These calculated values have been blurred a little, so none is exact.

Method: approximate HSE; property: (+3/+2) CTL below the CBM; structure: an O-site vacancy neighboring F replacing O in periclase (MgO); value: 5.2 eV.
For a system consisting of RbLuS2 (10-14) on an As2Se3 (010) substrate, the approximate r2SCAN+rVV10 interface separation energy is 0.43 J m-2.
Result for Mo migration by the vacancy mechanism in Nb (Im-3m, bcc, on Nb's site, paired with a vacancy of Nb), approximate r²SCAN level, energy required to form a vacancy: about 2.82 eV.
If approximate r²SCAN is used for the O self-interstitial in α-Al2O3 (No. 167), the resulting (+1/0) CTL above the VBM is 0.16 eV.
For the change in the band discontinuities (Si0.75Ge0.25 minus silicon) of an interfacial C_Ge or C_Si defect in the Si0.75Ge0.25/Si(001) heterostructure (0.42×10¹⁴/cm²) (remark: the alloy is an ordered stand-in), approximate r²SCAN yields about 0.0 eV.
Entry for interstitial F neighboring Al replacing Zn in InGaZnO4 (No. 10, atomically ordered alloy) (remark: F_i can rearrange into a lower defect): approximate HSE binding energy of the complex (positive = bound) for neutral defects = about 3.28 eV.
The approximate r²SCAN diffusional activation energy for W-vacancy-assisted migration of W-site Pt in W (No. 229, bcc) is about 4.8 eV.
Estimated energy of segregation from the silicon interior to the interface for an interfacial Se_Ge or Se_Si defect in the Si0.5Ge0.5/Si(001) heterostructure (0.84×10¹⁴/cm²) (remark: the alloy is an ordered stand-in) (approximate r²SCAN): about -0.04 eV.
For the segregation energy with respect to a bulk site of As for Ge in the film (site 5, with 3 Ti and 2 Si as neighbours) at a contact of amorphous Ti0.33(Si,Ge)0.67 on Si0.5Ge0.5, sample 3, approximate HSE06 + SOC yields about -1.3 eV.
Method: approximate r²SCAN; property: intergranular segregation free energy; structure: Si in Co at 700 K; value: -0.62 eV.
